Estimates from a network trained on simulations for known or invented materials (not simulated directly).

When B3 Br3 H3 N3 (space group Pnma, orthorhombic) is calculated with ML-DFT (r2SCAN), the electronic dielectric permittivity ε$_{el}$ (r2SCAN meta-GGA) is 2.82.